{"formula": "SnSr4O5", "sg": "P-62m", "case": "T = 300 K", "xc": "ML-r²SCAN", "heat-capacity-weighted anharmonic linewidth (% of frequency)": 3.61}
{"formula": "TiCu2La2", "sg": "P4/mbm", "xc": "ML-r²SCAN", "square root of the mean-square Fermi velocity [×10⁵ m/s]": 2.50}
{"formula": "GaPd9Ta2", "sg": "R-3m", "xc": "ML-r²SCAN", "C11 [GPa]": 297}
{"formula": "Tl18Nb2Ti6P2S3O26", "sg": "P-1", "xc": "ML-r²SCAN", "estimated lowest direct energy gap with spin–orbit effects [eV]": 1.04}
{"formula": "Mg2ZnP2", "sg": "Cmc21", "xc": "ML-r2SCAN shifted to the HSE06 gap", "maximum theoretical PV efficiency for a 0.5-micrometer-thick absorber (direct absorption only) [%]": 10.2}
{"formula": "Nb2CuPdO6F", "sg": "I-4m2", "xc": "ML-r²SCAN", "E(VB) − E(VB−1) [eV]": 0.160}
{"formula": "HfAl2Se5", "sg": "Pnma", "xc": "ML-r2SCAN+rVV10", "effective mass of holes in the c direction [m0]": 4.6}
{"formula": "Sn2Pt", "sg": "I4/mcm", "xc": "ML-r2SCAN+rVV10", "density of states at the Fermi level [per eV per atom]": 0.336}
{"formula": "PaGe4", "sg": "Imma", "xc": "ML-r²SCAN", "bandwidth of hyperbolic dispersion [eV]": 0.000}
{"formula": "ZrPu2K2Se6", "sg": "C2/m", "case": "T = 300 K", "xc": "ML-r2SCAN+rVV10", "phononic part of the thermal conductivity [W m-1 K-1]": 1.65}
{"formula": "Hf2ScYb3As6", "sg": "C2/m", "xc": "ML-r²SCAN", "imaginary part of the dielectric constant due to interband transitions at 5 eV": 9.7}
{"formula": "InMn2TaP2O12", "sg": "P222", "xc": "ML-r2SCAN+U", "C13 [GPa]": 83}
{"formula": "FeCrMnNa3F11", "sg": "P321", "xc": "ML-r2SCAN+U shifted to the HSE06 gap", "direct optical absorption onset E_onset at 1 μm⁻¹ [eV]": 4.33}
{"formula": "Be3MgO4", "sg": "Pmn21", "xc": "ML-HSE", "refractive index": 1.69}
{"formula": "Rh6VSb", "sg": "P4/mmm", "xc": "ML-r²SCAN", "lowest plasma frequency ωp [eV]": 3.73}
{"formula": "LiBi12PtRh3", "sg": "I4/m", "xc": "ML-r2SCAN+rVV10", "E_coh per atom [eV per atom]": 3.44}
{"formula": "CoHfGeC", "sg": "P-3m1", "xc": "ML-r²SCAN", "bandwidth of hyperbolic dispersion [eV]": 0.000}
{"formula": "C24H42Gd2I2Pd", "sg": "P-1", "xc": "ML-r2SCAN + SOC", "spin-splitting coefficient α for conduction electrons [eV Å]": 0.0000}
{"formula": "CoBaOSe", "sg": "Cmcm", "xc": "ML-HSE", "refractive index": 2.28}
{"formula": "Ti2SbPbSe2S6", "sg": "C2/m", "case": "(101) surface", "xc": "ML-r2SCAN+rVV10", "direction-averaged surface stress (tensile positive) [N/m]": 0.25}
{"formula": "VTe2Br2", "sg": "P-1", "xc": "ML-r2SCAN+rVV10", "estimated smallest valence-to-conduction band separation at the same k-point [eV]": 0.82}
{"formula": "Sn3Ca2O8", "sg": "C2/m", "xc": "ML-r²SCAN", "∂Eg/∂p [meV/GPa]": 44}
{"formula": "Sc2GeCl2", "sg": "R-3m", "case": "T = 300 K", "xc": "ML-r2SCAN+rVV10", "volumetric specific heat at constant volume [MJ/(m³ K)]": 1.69}
{"formula": "Au3PdSc2", "sg": "Pmm2", "xc": "ML-r²SCAN", "K/μ": 4.02}